Estimated by a model fitted to DFT

| compound | functional | remark | work of separation [J/m²] |
|---|---|---|---|
| RuB2(110) (ruthenium diboride structure) covered by In(101) | ML-predicted r²SCAN+rVV10 | this method has passed no lab check, and failed one on pairs that react | 1.8 |
| I-42m Zr3GeO8(101) on P-3m1 BaMg2Sb2(10-11) | ML-predicted r²SCAN+rVV10 | - | 1.4 |
| ZrPtGe(001) [Pnma]/K2HgO2(110) [I4/mmm] stack | ML-predicted r²SCAN+rVV10 | this method failed a lab check: work of separation | 1.4 |
| Lu(10-10) [P63/mmc]/NbRh3(100) [Pm-3m] stack | ML-predicted r²SCAN+rVV10 | - | 4.8 |
| F-43m TbNiSb(110) on R-3c LaAlO3(11-20) | ML-predicted r²SCAN+rVV10 | - | 1.5 |
| P6/mmm LaGa2(0001) on F-43m AlSb(111)A | ML-predicted r²SCAN+rVV10 | this method failed a lab check: work of separation | 2.2 |
| Nb4O5(100) [P42/nmc]/GaAs(110) [F-43m] stack | ML-predicted r²SCAN+rVV10 | this method failed a lab check: work of separation | 2 |
| K(100) [Im-3m]/Cr(100) [Im-3m] stack | ML-predicted r²SCAN+rVV10 | - | 0.6 |
| V8N(100) [P42/mnm]/TaRu(101) [P4/mmm] stack | ML-predicted r²SCAN+rVV10 | - | 5.6 |
| Ca-terminated CaSnO3(010) (orthorhombic perovskite structure) covered by Bi(0001) | ML-predicted r²SCAN+rVV10 | this method failed a lab check: a work of adhesion's change between two substrates | 0.4 |
| HfIr3(111) [Pm-3m]/Te2O5(001) [P21] stack | ML-predicted r²SCAN+rVV10 | this method failed a lab check: work of separation | 1.9 |
| TaAs(001) [I41md]/TmIn3(100) [Pm-3m] stack | ML-predicted r²SCAN+rVV10 | - | 3 |
| Ir(100) [Fm-3m]/Co2MnSi(110) [Fm-3m] stack | ML-predicted r²SCAN+rVV10 | - | 5.4 |
| WC(10-11) [P-6m2]/CdTe(110) [F-43m] stack | ML-predicted r²SCAN+rVV10 | this method failed a lab check: work of separation | 1.5 |
| VRh3(110) [Pm-3m]/Sr2TiO4(001) [I4/mmm] stack | ML-predicted r²SCAN+rVV10 | this method failed a lab check: work of separation | 1.7 |
| RuO2(110) (rutile structure) covered by AgMg(110) | ML-predicted r²SCAN+rVV10 | this method has passed no lab check, and failed one on pairs that react | 2.7 |
| Ta4AlC3(0001) [P63/mmc]/ZnO(0001)A [P63mc] stack | ML-predicted r²SCAN+rVV10 | this method failed a lab check: work of separation | 4.1 |
| Xe(111) [Fm-3m]/Sb2Te2Se(0001) [R-3m] stack | ML-predicted r²SCAN+rVV10 | - | 0.2 |
| Ta2GaC(0001) [P63/mmc]/CaGe2O5(010) [P-1] stack | ML-predicted r²SCAN+rVV10 | this method failed a lab check: work of separation | 1.9 |
| RuO2(100) [P42/mnm]/BaSiO3(001) [P212121] stack | ML-predicted r²SCAN+rVV10 | this method failed a lab check: work of separation | 1 |